Machine-learning estimates, not calculations

At the ML-estimated r²SCAN+rVV10 level, the MoB (001)/hexagonal GaN (101̄0) interface (remark: this method failed a lab check: work of separation) shows an interfacial work of separation of 2.2 J m⁻².
According to ML-estimated r²SCAN+rVV10, the AuSn₄ (010)/TaAs₂ (201̄) interface has an interfacial work of separation of 1.2 J m⁻².
According to ML-estimated r²SCAN+rVV10, the Au₂O₃ (010)/rhombohedral LaAlO₃ (101̄4) interface has an interfacial work of separation of 2.6 J m⁻².
According to ML-estimated r²SCAN+rVV10, the YH₂ (111)/Mn₂Au (001) interface has an interfacial work of separation of 2 J m⁻².
At the ML-estimated r²SCAN+rVV10 level, the Cu (111)/TmAu (110) interface shows an interfacial work of separation of 2.8 J m⁻².
At the ML-estimated r²SCAN+rVV10 level, the BaCeO₃ (001)/CaMg₂N₂ (0001) interface shows an interfacial work of separation of 1 J m⁻².
At the ML-estimated r²SCAN+rVV10 level, Ce (111) on a ReB₂ (112̄0) substrate (remark: this method has passed no lab check, and failed one on pairs that react) shows an interfacial work of separation of 4.2 J m⁻².
At the ML-estimated r²SCAN+rVV10 level, Pa-3 MgSe2(100) on P63mc CdS(10-10) shows an interfacial work of separation of 0.6 J m⁻².
At the ML-estimated r²SCAN+rVV10 level, the ThSe₂ (101)/Ca₂Nb₂O₇ (110) interface shows an interfacial work of separation of 0.4 J m⁻².
At the ML-estimated r²SCAN+rVV10 level, the Na₃As (0001)/YNiSb (110) interface shows an interfacial work of separation of 1 J m⁻².
According to ML-estimated r²SCAN+rVV10, Ir (001) on a rutile-type GeO₂ (100) substrate (remark: this method failed a lab check: a work of adhesion's change between two substrates) has an interfacial work of separation of 1.4 J m⁻².
According to ML-estimated r²SCAN+rVV10, the TiSi₂ (001) [Fddd]/PdCoO₂ (011̄5) interface has an interfacial work of separation of 3.6 J m⁻².
At the ML-estimated r²SCAN+rVV10 level, the Ta₃AlC₂ (0001)/Y₂BiO₂ (001) interface shows an interfacial work of separation of 2.9 J m⁻².
At the ML-estimated r²SCAN+rVV10 level, the PdCu₃ (111)/Mo (110) interface shows an interfacial work of separation of 4.1 J m⁻².
According to ML-estimated r²SCAN+rVV10, the CoPt (101)/ScGe (111) interface has an interfacial work of separation of 3 J m⁻².
At the ML-estimated r²SCAN+rVV10 level, the TaN (101̄1) [P6̄2m]/ZrS₃ (001) interface (remark: this method failed a lab check: work of separation) shows an interfacial work of separation of 1 J m⁻².
At the ML-estimated r²SCAN+rVV10 level, the hexagonal La (0001)/Ga (001) interface shows an interfacial work of separation of 2.5 J m⁻².
According to ML-estimated r²SCAN+rVV10, the α-W (111)/FeCo (110) interface has an interfacial work of separation of 4.6 J m⁻².
According to ML-estimated r²SCAN+rVV10, Pt (001) on a W₅Si₃ (101) substrate (remark: this method has passed no lab check, and failed one on pairs that react) has an interfacial work of separation of 4.9 J m⁻².
According to ML-estimated r²SCAN+rVV10, the Zr₂InN (0001)/Nb₅Ge₃ (101) interface has an interfacial work of separation of 3.9 J m⁻².
According to ML-estimated r²SCAN+rVV10, P4/mbm Nb3Si2(100) on Cmc21 Ag2GeS3(110) (remark: this method failed a lab check: work of separation) has an interfacial work of separation of 3.2 J m⁻².
At the ML-estimated r²SCAN+rVV10 level, the NaCl (100)/ZnCl₂ (010) interface shows an interfacial work of separation of 0.3 J m⁻².
According to ML-estimated r²SCAN+rVV10, the TeO₃ (011̄2)/CuInO₂ (112̄0) interface has an interfacial work of separation of 1.6 J m⁻².
According to ML-estimated r²SCAN+rVV10, the TiSi₂ (010) [Fddd]/cubic CdS (111)A interface (remark: this method failed a lab check: work of separation) has an interfacial work of separation of 1.2 J m⁻².
At the ML-estimated r²SCAN+rVV10 level, Pb (111) on an InTaO₄ (010) substrate (remark: this method failed a lab check: a work of adhesion's change between two substrates) shows an interfacial work of separation of 0.7 J m⁻².
At the ML-estimated r²SCAN+rVV10 level, Fm-3m PrH2(111) on I41/amd YSi2(001) shows an interfacial work of separation of 1.6 J m⁻².
According to ML-estimated r²SCAN+rVV10, the TiB (210)/Ni₃P (100) interface has an interfacial work of separation of 4.4 J m⁻².
At the ML-estimated r²SCAN+rVV10 level, the PtSe₂ (0001)/TaB (010) interface shows an interfacial work of separation of 2.5 J m⁻².
According to ML-estimated r²SCAN+rVV10, the HoMg (110)/Ga₄GeO₈ (201̄) interface (remark: this method failed a lab check: work of separation) has an interfacial work of separation of 2 J m⁻².
According to ML-estimated r²SCAN+rVV10, the ScSb (100)/AuSn (101̄1) interface has an interfacial work of separation of 1.2 J m⁻².
According to ML-estimated r²SCAN+rVV10, the NdGa₂ (0001)/Tl (0001) interface has an interfacial work of separation of 1.7 J m⁻².
At the ML-estimated r²SCAN+rVV10 level, Fm-3m Pt(111) on Pnma SrCaSi(100) (remark: this method failed a lab check: work of separation) shows an interfacial work of separation of 2.4 J m⁻².